Calculated results with some random noise added

La on Zr's site next to Mg on Zr's site in monoclinic ZrO2 was studied in approximate HSE06 (remark: the host may rearrange around La_Zr–Mg_Zr(0); the host may rearrange around La_Zr–Mg_Zr(-1)), where its 0/-1 thermodynamic level below the CBM equals 4.14 eV.

A nearest-neighbor pair of Y on the Hf site and Sr on the Hf site in polar orthorhombic HfO2 was studied in approximate HSE06, where its neutral complex dissociation energy equals 0.64 eV.

Within approximate HSE06, a nearest-neighbor pair of an Al vacancy and substitutional Hf on the Al sublattice in wurtzite AlN is found to have a 0/-1 thermodynamic level (from VBM) of 2.31 eV.

Si-site P with an adjacent Si vacancy carrying total charge -2 in SiC in P63mc (4H, unpaired electrons: 1) was studied in approximate r2SCAN, where its energy barrier for diffusion (excluding formation) (within the (0 0 1) plane) equals 3.49 eV.

Within approximate HSE06, a Mg_Ga substitution paired with Mg substituting for Ga in zinc-blende GaAs is found to have a E_B (neutral) of -1.07 eV.

Within approximate HSE06, the V_Ga defect as a nearest neighbour of As at a site normally held by N in wurtzite GaN (remark: As_N–v_Ga can rearrange into a lower defect) is found to have a transition level for -1/-2 relative to the VBM of 2.72 eV.

Al on the Zr site next to a Ta atom occupying a Hf site in Hf0.5Zr0.5O2 in hafnia's polar orthorhombic form, with Hf and Zr in alternate (001) planes was studied in approximate HSE06, where its fixed-charge binding energy for Al_Zr(-1) + Ta_Hf(-1) → Al_Zr–Ta_Hf(-2) equals 0.06 eV.

A nearest-neighbor pair of a vacant In site and Mo replacing an In atom in bixbyite In2O3 was studied in approximate HSE06 (remark: at or just beyond a band edge in HSE06), where its E(0/-1) − E_VBM equals 2.7 eV.

Within approximate HSE06, the nearest-neighbour configuration of C occupying one Si site and substitutional Au on the Si site in diamond cubic Si in Fd-3m is found to have a +1/0 level relative to the VBM of 0.41 eV.

Within approximate HSE06, a vacant O site beside a Sn atom occupying a Ga site in InGaZnO4 in P2/m (an ordered alloy) is found to have a E(+3/+1) − E_VBM of 1.42 eV.

The N_O-V_O pair in the +1 charge state in HfSiO4 in I41/amd (zircon-type) was studied in approximate r2SCAN (remark: In r2SCAN a form with the empty site further from the guest, or the host further rearranged, lies up to 0.4 eV below the lowest compact form), where its kinetic barrier to long-range diffusion (along [1 0 0]) equals 2.39 eV.

Y substituting for Al next to substitutional Ti on the Al site in corundum (Al2O3) was studied in approximate HSE06, where its -1/-2 level below the conduction band minimum equals -0.27 eV.